Machine-learning estimates, not calculations

crystal & space group & case & theory & remark & donor level (+1/0) above E$_v$ [eV] \\
\hline
monoclinic HfO2 & P21/c & La on Hf's site next to Re on Hf's site & ML-predicted HSE06 & shallow levels aren't counted & 2.8 \\